{"formula": "Fe2MnNb2Si", "sg": "Cmcm, #63", "xc": "ML-r²SCAN", "K0 [GPa]": 182}
{"formula": "C6H12O2N2", "sg": "P-1, #2", "xc": "ML-r2SCAN+rVV10", "heat of formation [eV per atom]": -0.3}
{"formula": "amorphous Mg0.5Ti0.5O1.09N0.27 on 4H-SiC", "xc": "ML-r2SCAN with hybrid band edges", "remark": "a learned potential made the glass; this method failed a lab check", "conduction band discontinuity (Mg0.5Ti0.5O1.09N0.27 relative to 4H-SiC) [eV]": -0.5}
{"formula": "CuSiF6·4H2O", "sg": "P21/c", "case": "(010) surface, from the bulk band edges", "xc": "ML-HSE06", "E_vac − E_VBM [eV]": 8.4}